Machine-learning estimates, not calculations

surrogate hybrid DFT (HSE06) gives a Ga–C defect pair (Ga_{Ge}–C_{i}) in rutile germanium dioxide in P42/mnm (remark: shallow levels aren't counted) a transition level below conduction band (+1/0) of 1.17 eV.
ML-hybrid DFT (HSE06) gives an In–O defect pair (In_{Hf}–O_{i}) in baddeleyite-type hafnium oxide (remark: shallow levels aren't counted) a transition level below conduction band (+1/0) of 4.44 eV.
ML-predicted hybrid DFT (HSE06) gives a Ga–In defect pair (Ga_{Si}–In_{Ge}) in zinc-blende Si0.5Ge0.5 (ordered alloy) (remark: shallow levels aren't counted) a transition level below conduction band (-1/-2) of 0.72 eV.
ML-estimated hybrid DFT (HSE06) predicts that a Ga–Ti defect pair (Ga_{O}–Ti_{Hf}) in zircon-type hafnium silicate (remark: shallow levels aren't counted) has a transition level below conduction band (-3/-4) of 0.71 eV.
surrogate hybrid DFT (HSE06) predicts that a Mn–Sn defect pair (Mn_{Zn}–Sn_{Zn}) in wurtzite zinc oxide in P63mc (remark: shallow levels aren't counted) has a transition level below conduction band (+2/+1) of 0.31 eV.
surrogate hybrid DFT (HSE06) gives C on O's site next to Se on O's site in α-quartz SiO2 in P3221 (remark: shallow levels aren't counted) a transition level below conduction band (+1/0) of 4.9 eV.
ML-predicted hybrid DFT (HSE06) gives N on O's site next to interstitial Fe in α-Al2O3 in R-3c (remark: shallow levels aren't counted) a transition level below conduction band (+1/0) of 3.83 eV.
ML-estimated hybrid DFT (HSE06) gives a Hf–vacancy defect pair (Hf_{Si}–V_{Si}) in β-silicon nitride (remark: shallow levels aren't counted) a transition level below conduction band (-1/-2) of 3.95 eV.
ML-predicted hybrid DFT (HSE06) gives Ga on Si's site next to Mg on C's site in 4H-SiC in P63mc (remark: shallow levels aren't counted) a transition level below conduction band (+2/+1) of 2.69 eV.
estimated hybrid DFT (HSE06) gives an Al–C defect pair (Al_{Zr}–C_{Zr}) in m-zirconia (remark: shallow levels aren't counted) a transition level below conduction band (+3/+2) of 4.74 eV.
ML-hybrid DFT (HSE06) predicts that a F–Ta defect pair (F_{Ge}–Ta_{Ge}) in diamond-cubic germanium (remark: shallow levels aren't counted) has a transition level below conduction band (+2/+1) of 0.57 eV.
estimated hybrid DFT (HSE06) predicts that an Ag–Na defect pair (Ag_{Ga}–Na_{Ga}) in ZB gallium arsenide (remark: shallow levels aren't counted) has a transition level below conduction band (-3/-4) of 0.04 eV.
surrogate hybrid DFT (HSE06) predicts that an Al–Zn defect pair (Al_{C}–Zn_{C}) in diamond (carbon) (remark: shallow levels aren't counted) has a transition level below conduction band (-1/-2) of 0.42 eV.
ML-predicted hybrid DFT (HSE06) gives La on Ca's site next to P on Ca's site in CaF2 in Fm-3m (remark: shallow levels aren't counted) a transition level below conduction band (-2/-3) of 0.41 eV.